U2Ga8Ni: ML-estimated volume per atom = 18.2 Å³